Estimates, from a fitted model

For each compound: ML-estimated band gap [eV]; ML-estimated thermal conductivity [W m⁻¹ K⁻¹]; ML-estimated static dielectric constant
Hg₄Cd₀.₆Mg₀.₄Ga₂Te₈: 0.84, 0.64, 17
SrNb₀.₀₅Ta₀.₉₅O₂N: 2.13, 4.2, 80
AlGeO: 1.34, 13, 12
Rb₂LaSn₄O₁₀F: 3.92, 1.9, 14
Hg₃AsO₄I: 2.63, 0.9, 12
Sn₂Bi₂O₇: 2.85, 2.9, 31
Be₀.₇₅Zn₂.₂₅N₂: 2.05, 6.6, 15
BaCo2O4: 1.22, 3.9, 13